compound	space group	system	theory	remark	result
Fm-3m Al(111) on C2/m In2Si2O7(110)	-	-	ML-r2SCAN+rVV10 with HSE06 band edges	this method failed a lab check	electron barrier 0.28 eV
Si4SnGe3Se12S4	Aea2	-	ML-r2SCAN	-	shear modulus 10.6 GPa
Sc3SeO2	P6_3/mmc	(11-23) surface	ML-r2SCAN	-	work function 3.04 eV
Co8Cd7PbSn16P32	P-4	(100) surface	ML-r2SCAN	-	surface energy 0.81 J/m2
K2O(111)/Pr2O2S(0001) heterojunction	-	-	ML-r2SCAN+rVV10 with HSE06 band edges	4f levels left out	valence offset (film less substrate) 1.99 eV
SrCaHfNbSi2	P6_3/mmc	-	ML-PBEsol	-	estimated band gap 0.00 eV
non-crystalline MgO-SiO2-Ta2O5 (42.3 mol% SiO2 and 14.3 mol% Ta2O5, balance MgO)	-	-	ML-HSE06	a learned potential made the glass	estimated gap with tail states 5.16 eV
amorphous Ge oxynitride with 40% N	-	-	ML-r2SCAN	a learned potential made the glass	formation energy -1.42 eV/atom
Mn-Pd-Au compound MnPd6Au2	C2/m	-	ML-r2SCAN	-	shear modulus 51 GPa
Y-Fe-Co-Ni compound Y3FeCo6Ni2	R-3m	(0001) surface	ML-r2SCAN	-	work function 2.81 eV
non-crystalline Al2O3-Sc2O3-SiO2 (17.4 mol% Sc2O3 and 16.5 mol% SiO2, balance Al2O3)	-	-	ML-r2SCAN	a learned potential made the glass	static dielectric constant 9.8
rhodium oxide Rh3O8	R-3	-	ML-r2SCAN	-	shear modulus 89 GPa
Ru2TaSb	I4/mmm	-	ML-r2SCAN	-	shear modulus 73 GPa
Na(H2SeO4)3(HSeO4)	P4/mmm	-	ML-r2SCAN+rVV10	-	hole mass 8.0 m_e
ScSeO4	Pc	point defect O(i)	ML-r2SCAN with HSE06 band edges	further charges may be stable	transition level above valence band (0/-1) 2.34 eV
cobalt manganese selenide Co2Mn14Se7	Fmm2	(111) surface	ML-r2SCAN	-	surface energy 0.51 J/m2
non-crystalline Zr0.35Si0.29Hf0.22Ba0.14OxNy (N/(N+O) = 0.29)	-	-	ML-r2SCAN+rVV10	a learned potential made the glass	density 5.65 g/cm³
Al3Sc(111) in contact with SnO(001)	-	-	ML-r2SCAN+rVV10 with HSE06 band edges	-	electron barrier -0.26 eV
monolayer Bi2Se3 on Bi(01-12)	-	-	ML-r2SCAN+rVV10	-	unrelaxed work of separation 0.35 J/m²
RbTmO2(0001) on Si2CN4(100)	-	-	ML-r2SCAN+rVV10	this method failed a lab check	work of separation 0.29 J/m²
gallium iron oxide (FeGaO3)	P6_3/mmc	-	ML-r2SCAN+U and HSE06	-	electronic permittivity 4.51
KNaSrCaH6	F-43m	-	ML-DD-RSH-CAM with spin-orbit coupling	-	estimated band gap 5.23 eV
La6Ti4Al2Cd3O23	Pm	(12-1) surface	an ML model of the study of adsorption in HSE06 (starting from r2SCAN's structures)	-	adsorption energy of H by HSE06 -0.27 eV
TiSb2/BeTe(001) interface	-	-	ML-r2SCAN with HSE06 band edges	this method failed a lab check	electron barrier 1.75 eV
Ca3Nb2O6F4	C2	-	ML-r2SCAN	-	bulk modulus 96 GPa
silver copper sulfide AgCuS2	Pmmm	-	ML-r2SCAN	-	shear modulus 15.2 GPa
lanthanum bismuth oxide La3BiO3	C2/m	neutral point defect v(Bi), Bi-rich chemical potentials	ML-r2SCAN	-	formation energy 3.20 eV
Si3Ir2Pd4	C2/m	-	ML-LDA	-	shear modulus 70 GPa
2L-BiOF	-	-	ML-r2SCAN+rVV10	this method failed a lab check	work of separation 0.476 J/m²
Zr2Si on 6H-SiC(000-1)	-	-	ML-r2SCAN	-	interface energy 1.60 J/m²
strontium beryllium germanide Sr4Be4Ge19	I-43m	(110) surface	ML-r2SCAN	-	ionization potential 4.07 eV
Ti2Nb3FeNi12Rh6	R3m	-	ML-r2SCAN	-	formation energy -0.38 eV/atom